# A fitted model's guesses (not first-principles results)

Within ML-r2SCAN+rVV10, cubic HfO2(111)/rhombohedral Tl2O(0001) is found to have an interfacial dipole energy of 0.10 eV.
Within ML-r2SCAN meta-GGA, TiWN in P4/nmm is found to have a maximum ρλ over the transport axes of 14.1 ×10⁻¹⁶ Ω m².